Output of a DFT surrogate for materials that may not exist (not simulated directly):

We ran ML-r2SCAN+rVV10 on BaB2O3F2 (No. 157) (absolute temperature 300 K) and found that its thermal diffusivity of the lattice is 1.60 mm²/s.

When ordered Sc2Se0.5S2.5 (No. 47) (absolute temperature 300 K) is calculated with ML-DFT-r2SCAN, the thermal diffusivity of the lattice is 3.86 mm²/s.